Compound; Symmetry; Case; Theory; Result
cubic Fr₂IrH₆; Fm3̄m; -; ML-r²SCAN; electron effective mass m* 1.65 m₀
tetragonal La₅InS₄; I4/m; (001) face; ML-GGA-PBEsol; surface formation energy 0.66 J m⁻²
monoclinic Ti₂Ni₂BN₃; P2₁; -; ML-r²SCAN; estimated band gap 0.00 eV
monoclinic Ra₂Cu₂ThS₅; C2/m; (001) face; ML-r²SCAN; ionization energy 4.10 eV